Estimates, from a fitted model

For each compound: ML-estimated thermal conductivity [W/(m K)]; ML-estimated Debye temperature [K]
MgSnSb2 = 4.02, 218
Ca2FeO3 = 4.37, 500
RhBrO = 9.5, 217
Dy2Zr2O7 = 1.94, 517
Rb₀.₈Cs₀.₂N₅.₆₇ = 1.52, 215
CsYbP₄O₁₂ = 2.84, 358
NbAg₃Se₀.₃₂O₃.₆₈ = 0.61, 213
Co2Ge2O7 = 8.9, 504
MgY₂Te₄ = 1.77, 189
YbBe₂Sb₂ (P3̄m1, #164) = 5.1, 258
SiCI₃F₃ (C2/m, #12) = 1.51, 117
CaAg₂S₂ = 1.10, 250
Y₆ReN₂ = 2.72, 305
CuP₃ = 6.4, 431
IrGe₂ = 18.0, 255
Mg₂P₃HO₁₀ = 2.89, 597